Estimates for ideal, clean interfaces

* R-3 ZnSnF6(01-12) with a Pcca BiGaO3(010) overlayer: ML-r2SCAN+rVV10 W_sep 0.3 J m-2
* Al-terminated Ti3AlC2(0001) (312 MAX structure) with a Hf(0001) overlayer: ML-r2SCAN+rVV10 (remark: this method has passed no lab check, and failed one on pairs that react) W_sep 3.6 J m-2
* I4/mcm W2B(211) with a P63/mmc Ru(0001) overlayer: ML-r2SCAN+rVV10 W_sep 5.7 J m-2
* Pnma YAlO3(110) with a Fm-3m Th(110) overlayer: ML-r2SCAN+rVV10 (remark: this method failed a lab check: work of separation) W_sep 1.7 J m-2
* Pnnm FeSe2(101) with a C2/c V2Se9(110) overlayer: ML-r2SCAN+rVV10 W_sep 0.8 J m-2
* P21/c Co2Al9(101) with a P63/mmc Dy(10-11) overlayer: ML-r2SCAN+rVV10 W_sep 2.9 J m-2
* P-3m1 CaMg2N2(0001) with a R3m NiS(02-21) overlayer: ML-r2SCAN+rVV10 (remark: this method failed a lab check: work of separation) W_sep 1.1 J m-2
* P6/mmm SrAg5(10-10) on Pm-3m MgPd(100): ML-r2SCAN+rVV10 W_sep 2.4 J m-2
* P212121 KAs(001) with a Pm-3n V3Si(110) overlayer: ML-r2SCAN+rVV10 (remark: this method failed a lab check: work of separation) W_sep 2.1 J m-2
* F-43m YNiSb(110) with an I4/mcm SrS2(001) overlayer: ML-r2SCAN+rVV10 W_sep 2.5 J m-2
* Pnma LaAsTe(100) with an Immm Nb3B4(001) overlayer: ML-r2SCAN+rVV10 (remark: this method failed a lab check: work of separation) W_sep 2.2 J m-2
* P-3m1 TiTe2(0001) with an I4/mcm Hf2Ge(101) overlayer: ML-r2SCAN+rVV10 W_sep 1.2 J m-2
* R-3m Ba2PCl(10-14) with a Pm-3m MgAg(100) overlayer: ML-r2SCAN+rVV10 (remark: this method failed a lab check: work of separation) W_sep 0.9 J m-2
* R3m Sb2TeSe2(0001) with a R-3m PdCoO2(01-12) overlayer: ML-r2SCAN+rVV10 (remark: this method failed a lab check: work of separation) W_sep 0.5 J m-2
* Fm-3m HgF2(100) with a Pm-3m SrTiO3(100) overlayer: ML-r2SCAN+rVV10 W_sep 1.6 J m-2
* Pnnm RuP2(010) with a P63/m Ba4Ta2O9(0001) overlayer: ML-r2SCAN+rVV10 W_sep 0.5 J m-2